Machine-learning estimates, not calculations

4H SiC(10-10) on Ba₃In₂O₆(001) [I4/mmm]
functional: ML-predicted r2SCAN+rVV10
separation work: 1.46 J m⁻²

Sr₃SiO(010) [Pnma] on RbAlF₄(001) [P4/mbm]
functional: ML-predicted r2SCAN+rVV10
separation work: 0.63 J m⁻²

Pb-ended PbTiO₃(100) with a Ru(0001) overlayer
functional: ML-predicted r2SCAN+rVV10
remark: this method failed a lab check: a work of adhesion's change between two substrates
ideal work of separation (W_sep): 1.13 J m⁻²

HfSiO₄(101) [I4₁/amd] on Bi₂OS₂(001) [P4/nmm]
functional: ML-predicted r2SCAN+rVV10
separation work: 0.66 J m⁻²

I4/mmm Ba2SnO4(001) on F-43m NbRuSb(110)
functional: ML-predicted r2SCAN+rVV10
separation work: 1.57 J m⁻²

Cu₃AsS₄(010) [Pmn2₁] on LaOS(110) [Cmce]
functional: ML-predicted r2SCAN+rVV10
separation work: 0.81 J m⁻²

ScAl₃(110) [Pm-3m] on Pd(111) [Fm-3m]
functional: ML-predicted r2SCAN+rVV10
separation work: 4.34 J m⁻²

TaB(101) with a TiAl(101) overlayer
functional: ML-predicted r2SCAN+rVV10
remark: this method has passed no lab check, and failed one on pairs that react
ideal work of separation (W_sep): 4 J m⁻²

Ca(111) on Sr2TiO4(001) (K2NiF4 structure)
functional: ML-predicted r2SCAN+rVV10
remark: this method failed a lab check: a work of adhesion's change between two substrates
ideal work of separation (W_sep): 0.87 J m⁻²

Pt₃Ge₂(101) [Pnma] on CaWO₄(112) [I4₁/a]
functional: ML-predicted r2SCAN+rVV10
remark: this method failed a lab check: work of separation
separation work: 0.46 J m⁻²

P4/mbm Nb3B2(100) on P63/mmc Zn(0001)
functional: ML-predicted r2SCAN+rVV10
separation work: 3.02 J m⁻²

FeNi(100) [P4/mmm] on CrO₂(110) [P4₂/mnm]
functional: ML-predicted r2SCAN+rVV10
separation work: 2.26 J m⁻²

Cu₃NbS₄(110) [P-43m] on LaScO₃(100) [Pnma]
functional: ML-predicted r2SCAN+rVV10
separation work: 0.9 J m⁻²

Li(100) [Im-3m] on Ta₂Se(001) [P4/nmm]
functional: ML-predicted r2SCAN+rVV10
separation work: 1.04 J m⁻²

V(110) [Im-3m] on Cu₂ZnSiS₄(010) [Pmn2₁]
functional: ML-predicted r2SCAN+rVV10
remark: this method failed a lab check: work of separation
separation work: 2 J m⁻²

In(110) [I4/mmm] on BaTe(100) [Fm-3m]
functional: ML-predicted r2SCAN+rVV10
remark: this method failed a lab check: work of separation
separation work: 0.48 J m⁻²